Compound; Space group; Method; Result
CsYbBr3; Pnma; ML-r2SCAN+rVV10 and r2SCAN; electron effective mass including polaronic renormalisation 0.6 m₀
AlPBr6; C2; ML-r2SCAN+rVV10 shifted to the HSE06 gap; theoretical maximum power conversion efficiency of a 0.5 μm thick solar cell from direct absorption 1 %
Nb2CrAl; Immm; ML-r2SCAN; optical absorption per unit volume of a small spherical particle in water between 400 and 700 nm 10 μm²/μm³
SrSe3; Pc; ML-HSE06; estimated minimum vertical gap between the valence and conduction bands 1.3 eV
Li2Hf9ZnIn2Rh2; Pmm2; ML-r2SCAN; P-wave velocity VP 4.1 km/s
DyZn2B2; Fddd; ML-r2SCAN; interband ε2 at 3 eV 14
Cu6NbVS8; P-4m2; ML-r2SCAN; electronic dipole polarizability 48 Å³ per formula unit
Ni2PtZn; P4/mmm; ML-r2SCAN; heat of formation with spin-orbit effects included -0.2 eV/atom
Sc2Pt4GaSi; Amm2; ML-r2SCAN; interband ε2 at 2 eV 20
Sc3In3Cu16SnAu; P1; ML-PBEsol; density 8.8 g/cm3
Al4GeS4; Pa-3; ML-r2SCAN+rVV10; estimated volume deformation potential of the minimum direct band gap -0.2 eV
Rb2LiGa3H12; R-3m; ML-HSE06; estimated band gap including spin-orbit coupling 5.1 eV
BaNb2O6; P4/mmm; ML-r2SCAN shifted to the HSE06 gap; lowest photon energy with direct absorption coefficient α_dir ≥ 10 μm⁻¹ 3.9 eV
Sb2(VO4)2(V2O7); P-3; ML-r2SCAN+rVV10; volume per atom 14 Å^3/atom
Y16Zr15NiO48; P1; ML-r2SCAN; maximum atomic magnetic moment μ_max 1.1 μB
GeTi15O32; I-4m2; ML-r2SCAN; Young's modulus 163 GPa